Learned estimates of DFT results for materials that may not exist (not simulated directly).

With ML-r²SCAN+rVV10, we obtain for melt-quenched amorphous La₀.₄₂Si₀.₂₇Mg₀.₂Ti₀.₁₁Ox (remark: a learned potential made the glass) a formation energy of -3.4 eV/atom.

With ML-r²SCAN+rVV10, we obtain for melt-quenched amorphous Zn₀.₄₅Ta₀.₃₆Ti₀.₁₉Ox (remark: a learned potential made the glass) a formation energy of -2.6 eV/atom.

Calculations on melt-quenched amorphous Sn₀.₅In₀.₂₅Ga₀.₁₄Zn₀.₁₁Ox with ML-r²SCAN+rVV10 (remark: a learned potential made the glass) yield a formation energy of -1.8 eV/atom.

Calculations on amorphous Si65Al25B10 oxynitride with 55% N with ML-r²SCAN+rVV10 (remark: a learned potential made the glass) yield a formation energy of -1.9 eV/atom.